Q: What does ML-r²SCAN give for the TiPdGe/GaN(10-10) contact?
A: The interfacial energy is 0.78 J m-2.

Q: What does ML-r²SCAN+U+rVV10 give for Ga3MnNa3O8 (space group R-3m, rhombohedral)?
A: The rigidity modulus is 79 GPa.

Task: estimate the ML-r²SCAN+rVV10 result for I4/mmm KAgO(110) on P21 AsS2(100) (remark: this method failed a lab check).
Answer: work of separation per unit area 0.39 J m-2

Task: estimate the ML-r²SCAN+rVV10 result for I4/mmm TiGa3(001) on Pnma Sr3GeO(010) (remark: this method failed a lab check).
Answer: work of separation per unit area 1.30 J m-2

Task: estimate the ML-r²SCAN result for CaPtSbTe6 (space group P-31c, trigonal).
Answer: K_0 35.2 GPa

Q: What does ML-DD-r²SCANH give for BeAlGeN3 (space group Cm)?
A: The predicted energy gap is 5.80 eV.

Q: What does ML-r²SCAN+rVV10 give for a-Si0.39Sb0.08Te0.53 (remark: a learned potential made the glass)?
A: The density ρ is 4.39 g/cm³.

Q: What does ML-HSE give for Ag3Te5H9S15N12O8 (space group P21/c)?
A: The predicted energy gap is 2.59 eV.

Task: estimate the ML-r²SCAN+rVV10 result for Bi2Ho6Ni (space group P-62m, hexagonal).
Answer: plasma energy ħω_p 2.18 eV

Task: estimate the ML-r²SCAN result for NiPd2Ti3 (space group Cmmm, orthorhombic).
Answer: ρ(300 K) 31.3 μΩ-cm

Task: estimate the ML-r²SCAN result for La6PtRhRu2 (space group Fddd, orthorhombic).
Answer: predicted energy gap 0.00 eV

Task: estimate the ML-r²SCAN result for the (02-3) surface of RbLi3Zr2F12 (space group P-1).
Answer: VBM depth below vacuum 8.92 eV

Q: What does ML-r²SCAN give for a neutral Li vacancy defect (Vac_Li) in F5LiZn2 (space group Cmcm, orthorhombic) (Li-rich conditions)?
A: The energy of formation is 6.33 eV.

Task: estimate the ML-r²SCAN+rVV10 result for a-Sb0.07Te0.37Se0.56 (remark: a learned potential made the glass).
Answer: formation energy E_f 0.06 eV atom⁻¹

Task: estimate the ML-r²SCAN result for the Ag3CaIn2 (001) surface (space group C2/m, monoclinic).
Answer: WF 3.62 eV

Task: estimate the ML-r²SCAN result for AuPt4Sb4SnY5 (space group I-4, tetragonal) (temperature: 300).
Answer: Tr(κ_L)/3 of the isotopically pure material at 300 K (BTE, r2SCAN functional) 2.64 W m⁻¹ K⁻¹